Every entry in this file is a machine-learned estimate of what the listed functional would return, not a calculated or measured result. Some random noise has been added.

For the bulk-to-interface transfer energy (dopant energy at the best interface site minus that in the semiconductor) for Mo3Ge (A15) on Si(111) with a single P atom replacing Si at the interface (remark: an idealized interface), the estimated r²SCAN value is -0.6 eV.
For reference, the estimated r²SCAN best-site segregation energy (interface minus semiconductor interior) for Ga on a host lattice site at the interface of Er3Si5 (AlB2 type with ordered vacancies) on Si(110) (remark: an idealized interface) is about -0.75 eV.
In this work, the interface segregation energy (referenced to the dopant inside the semiconductor, negative if the best interface site attracts it) for a single Ag interstitial located at the Si(111)/Pt2Ge boundary (remark: an idealized interface) at the estimated r²SCAN level is -1.6 eV.
The estimated r²SCAN prediction for the relaxed interfacial work of separation of OsO2(110) (rutile type) covered first with 7.5e14 atoms/cm² of O and then with TiN(001) (remark: not checked against measurements) is 2.0 J m⁻².
For Ti on Ge's site next to interstitial W in diamond-cubic Ge (Fd-3m), the estimated HSE06 association energy for neutral pair from neutral constituents (positive if bound) is 1.50 eV.
